Estimates, from a fitted model

Columns: ML-estimated bulk modulus [GPa]; ML-estimated highest phonon frequency [THz]; ML-estimated formation enthalpy [eV/atom]
Ru₂FeSi: 260 9.56 -0.37
EuSe₆: 21.3 7.88 -0.65
La₁.₉₈Dy₀.₀₂NiO₄.₁₃: 132 21.0 -3.03
NiPIr2Pd3: 219 11.1 -0.26
CoSiF6: 33.5 22.8 -3.01
Mn2GeO5: 130 25.0 -2.00
H₆TiZn: 60 51.8 0.03
NiH₂SeO₅: 54 69.0 -1.04
Cu₀.₃₄Ni₀.₆₆O: 152 16.5 -1.10
Mo₀.₉₇B₂N₀.₀₃: 303 26.9 -0.40
W3Zn: 262 8.12 0.06
Be4C2S7(SH)2 (Cmc21): 22.8 74.9 -0.54
Fe₇₁P₂₉: 162 12.9 -0.41
CeAuO₃: 124 19.2 -2.17
KH₂: 14.2 43.3 -0.25
Li₂RuF₆: 52 19.0 -2.56
YbF₂: 84 9.75 -4.04
Li₂Ge₈S₁₇: 26.0 14.7 -0.58
ScBe₁₃: 115 25.0 -0.19
TbGd₂N₃: 161 13.3 -1.81
Fe₃Sn₂H₈: 57 48.1 0.06
As₂Ni₂Rb: 39.9 8.57 -0.44
Mg₁₈Mo₈As₁₁: 79 10.3 -0.44
CoP₀.₅₈₄Si₂.₃₃₆: 145 14.4 -0.36